ML estimates for possibly hypothetical materials

Compound	Space group	Case	Functional	Remark	Result
NaAu(IO3)4	P1	interstitial Li	ML-HSE06	further charges may be stable	transition level above valence band (+1/0) 2.67 eV
amorphous Te0.48S0.33Ge0.19	-	-	ML-HSE06	a learned potential made the glass	predicted gap without tail states 1.71 eV
RuRh2Al3	P4/mmm	-	ML-r2SCAN	-	bulk modulus 217 GPa
amorphous B0.69Sn0.31 (ρ = 2.171 g/cm³)	-	-	ML-r2SCAN+rVV10	a learned potential made the glass	formation energy 0.35 eV/atom
Te5Ag4P10	P4/mbm	(110) surface	ML-r2SCAN	-	adsorption energy of OH by r2SCAN 0.01 eV
Ce6Si4S17	P-1	-	ML-HSE06	-	predicted band gap 3.20 eV
La2CoCu2	Cmcm	-	ML-r2SCAN	-	predicted band gap 0.00 eV
discandium carbide (0001)/barium germanate (001) interface	-	-	ML-r2SCAN+rVV10 with HSE06 band edges	this method failed a lab check	electron barrier 0.15 eV
amorphous Si69Al23La8 oxide	-	-	an ML model of a learned potential	-	density 2.64 g/cm³
TaNb2AlB8	P6/mmm	-	ML-r2SCAN	-	bulk modulus 263 GPa
Y7AlNi5Pt	Pmmm	-	ML-r2SCAN	-	mean linear thermal expansion at 300 K 12.1 ppm/K
a-Si0.8Sc0.2O1.9/InGaAs2 stack	-	-	ML-r2SCAN with hybrid band edges	a learned potential made the glass; this method failed a lab check	electron barrier 4.41 eV
MgPd2In	P63/mmc	(10-12) surface	ML-r2SCAN	-	work function 4.14 eV
Mn in Ag at 550 K	-	-	ML-r2SCAN	-	free energy of segregation to grain boundaries -0.01 eV
titanium disilicide–cadmium telluride (001) interface	-	-	ML-r2SCAN	-	interface energy 1.01 J/m²
LiBr	Cmcm	platinum at an interstitial site (Pt_{i})	an ML model of the study of a defect (r2SCAN, against HSE06's band edges)	further charges may be stable	defect's formation energy in mid-gap, under the growth that favours it 3.37 eV
Zr2PdP	R3m	-	ML-r2SCAN	-	plasma frequency 3.03 eV
Ba	Fm-3m	dilute Ru solute	ML-r2SCAN	-	heat of solution from its element 1.03 eV
CoNi2Ag	P4/mmm	-	ML-r2SCAN	-	predicted band gap 0.00 eV
Sr2ScGaO5	Ima2	Sr on Sc's site	ML-HSE06	further charges may be stable	transition level above valence band (+1/0) 0.18 eV
cobalt aluminide (110) deposited on magnesium tungstate (−111)	-	-	ML-r2SCAN+rVV10 with HSE06 band edges	-	electron barrier 0.79 eV
In0.8125Ga0.1875As0.5625P0.4375/indium arsenide heterostructure (substrate: GaAs(001))	-	-	ML-HSE06 with spin–orbit coupling	this method failed a lab check	hole barrier from the first layer into the second -0.30 eV
C6H14ClAsO6	P21	-	ML-r2SCAN+rVV10	-	predicted band gap 5.22 eV
La2V5Sb3	Amm2	(0 1 0) surface plane	an ML model of the study of adsorption in HSE06 (starting from r2SCAN's structures)	-	adsorption energy of H by HSE06 -1.00 eV